Predictions of a model fitted to DFT for materials that may not exist:

I4mm BaSrTi2O6 (110) [perovskite (100)] with a P21212 Pd7Se4 (010) overlayer was studied in ML-r2SCAN+rVV10 with HSE06 band edges (remark: this method failed a lab check), where its electron injection barrier equals 0.69 eV.

Fm-3m Ag(111) on P63mc AlN(10-10) was studied in ML-r2SCAN+rVV10 with HSE06 band edges (remark: this method failed a lab check), where its electron injection barrier equals 3.12 eV.

Within ML-r2SCAN+rVV10 with HSE06 band edges, R-3m TlErS2 (0001) with a Fm-3m Pt (111) overlayer (remark: this method failed a lab check; 4f levels left out) is found to have an electron injection barrier of 1.70 eV.

Within ML-r2SCAN+rVV10 with HSE06 band edges, I4mm Pb2ZrTiO6 (110) [perovskite (100)] with a P6/mmm YGa2 (0001) overlayer (remark: this method failed a lab check) is found to have an electron injection barrier of 0.18 eV.

P42/n Ag4SiO4 (101) with a Pm-3m TiIr3 (110) overlayer was studied in ML-r2SCAN+rVV10 with HSE06 band edges (remark: this method failed a lab check), where its electron injection barrier equals 0.46 eV.

Within ML-r2SCAN+rVV10 with HSE06 band edges, F-43m ScPtSb (110) with a Fd-3m SrPd2 (110) overlayer (remark: this method failed a lab check) is found to have an electron injection barrier of 0.93 eV.

Pnma YAlO3 (110) with a Fm-3m Co2FeAl (100) overlayer, coincidence cell 2 was studied in ML-r2SCAN+rVV10 with HSE06 band edges (remark: this method failed a lab check), where its electron injection barrier equals 3.10 eV.

Fd-3m Y2Ti2O7 (110) with a Fm-3m Co2FeSi (111) overlayer was studied in ML-r2SCAN+rVV10 with HSE06 band edges (remark: this method failed a lab check), where its electron injection barrier equals 0.67 eV.